ML estimates for real and hypothetical materials

Be2Ba8Si4AsP11 (C2/c, No. 15) by ML-r2SCAN meta-GGA => αV/3 at 300 K 12.7 ppm/°C
NH8In8PCl10 (P-4, No. 81) by ML-r2SCAN+rVV10 => B0 20.0 GPa